{"formula": "CrMgSi2O6", "sg": "Pbca", "xc": "ML-r2SCAN+U", "Pugh's ratio B/G": 1.76}
{"formula": "Ga4GeO8", "sg": "P2_13", "xc": "ML-r2SCAN+rVV10 shifted to the HSE06 gap", "index of refraction at 589 nm": 1.87}
{"formula": "Pt4TaCa2O3", "sg": "P-4m2", "xc": "ML-r²SCAN", "bulk modulus [GPa]": 162}
{"formula": "SrCo2Ni9", "sg": "P3m1", "xc": "ML-r²SCAN", "perceptual lightness L*": 83.6}